Surrogate-model predictions for real and hypothetical materials:

* rutile RuO2(110)/hexagonal MoSe2(0001): ML-r2SCAN+rVV10 (remark: this method failed a lab check) separation work 0.4 J/m^2
* MgAl2Te3Se in Aem2, #39: ML-hybrid DFT (HSE06) predicted E_g 2.4 eV
* Mg3Mn4Ge9Te16 in P3, #143: ML-DD-r2SCANH with spin-orbit coupling predicted E_g 1.1 eV
* CuMnGaSe3 in Cm, #8: ML-DFT (r2SCAN) hole effective mass 0.9 m₀
* Ca2CuGe in P21/m, #11, (10-2) surface plane: ML-DFT (r2SCAN) E_vac − E_F 2.7 eV
* K2MgCl4 in I4/mmm, #139: ML-r2SCAN and r2SCAN+rVV10 ε_∞ 2.5
* CaGe2/AlGaN2(000-1) metal-semiconductor junction: ML-r2SCAN with HSE06 band edges (remark: this method failed a lab check) electron barrier height 2.5 eV
* F4AuSn in Pnma: ML-DFT (r2SCAN) predicted E_g 0.8 eV
* LiInSe2 in I-42d, at 300 K: ML-r2SCAN+rVV10 lattice thermal conductivity κ_l in the absence of isotopic disorder 7 W/m·K
* Co13Ni2 in Cmmm, #65: ML-hybrid DFT (HSE06) predicted E_g 0.0 eV
* SrFeIn2 in Cmcm, #63, (100) surface plane: ML-DFT (r2SCAN) E_vac − E_F 3.6 eV
* amorphous Si0.8Al0.2O1.9 on Ge: ML-r2SCAN with hybrid band edges (remark: a learned potential made the glass; this method failed a lab check) ΔE_c (Si0.8Al0.2O1.9 relative to Ge) 4.4 eV
* amorphous As31Ga21S38Te10: ML-r2SCAN+D3 (remark: a learned potential made the glass) formation energy -0.3 eV per atom
* CuPd2O6 in C2/m, #12, (001) surface plane: ML-DFT (r2SCAN) E_vac − E_F 6.9 eV
* C10H16Cl4Se in C2/c, #15: ML-r2SCAN+rVV10 average electron effective mass 3 m₀
* amorphous S67La8Se25: ML-r2SCAN+rVV10 (remark: a learned potential made the glass) E 13 GPa
* Ge(TeO3)2 in Cmcm, #63: ML-DFT (r2SCAN) ε_∞ 3.9
* TaS2Cl2 in P-1, #2, Ta monovacancy (V_Ta), at the chemical potential limit most favorable to the defect: ML-r2SCAN+rVV10 with HSE06 band edges (remark: further charges may be stable) midgap formation energy 1.9 eV
* BaOsTeO6 in P312, #149: ML-r2SCAN, quasi-harmonic to first order average linear CTE at 300 K (r2SCAN) 6 10⁻⁶/K
* Pm-3n Mo3Ge(100) on I4/mmm Ca2ZnN2(001): ML-r2SCAN+rVV10 with HSE06 band edges (remark: this method failed a lab check) electron barrier height 0.6 eV
* RuNi5Au2 in I4/mmm, #139: ML-DFT (r2SCAN) elastic shear modulus 72 GPa
* Pm3CO2 in C2/c, #15: ML-DFT (r2SCAN) ρ(300 K) 21 μΩ cm
* KBa2ReO6 in P21/c, #14, O monovacancy (V_O): ML-DD-RSH-CAM (remark: further charges may be stable) (+/0) defect level above the top of the valence band 4.5 eV
* K0.5Ag0.5Nb0.75Sb0.25O3/AgTa0.5Nb0.5O3 on Ba0.5Pb0.5TiO3(001): an ML model of a dielectric-dependent hybrid + spin-orbit coupling (remark: this method failed a lab check) ΔE_c (AgTa0.5Nb0.5O3 relative to K0.5Ag0.5Nb0.75Sb0.25O3) 0.3 eV
* O in Pd at 600 K: ML-DFT (r2SCAN) Gibbs free energy of grain boundary segregation -0.6 eV
* TaN(110) contact to MoSi2N4 monolayer: ML-r2SCAN+rVV10 ideal work of separation (unrelaxed) 1.1 J/m^2
* hafnium in P63/mmc, #194, Ni as a dilute alloying solute: ML-DFT (r2SCAN) E_sol relative to the pure solute element 0.7 eV
* Si0.76Ge0.11Pb0.07Y0.06O0.82N0.72 glass: ML-r2SCAN with HSE06's shift (remark: a learned potential made the glass; this method failed a lab check) predicted E_g (Tauc) 4.3 eV
* HgBe3Se4 in P-43m, #215: ML-r2SCAN+rVV10 bulk elastic modulus 74 GPa
* Tm5Ti6Zn4In2Ir3 in P1: ML-DFT (r2SCAN) (remark: 4f levels left out) predicted E_g 0.0 eV
* Sr(NH3)6(SeCN)Br2 in C2/m, #12: ML-r2SCAN+rVV10 hole effective mass 7 m₀
* Sc2CuGa3 in R-3m, #166, (02-21) surface plane: ML-DFT (r2SCAN) γ_surf 1.4 J/m^2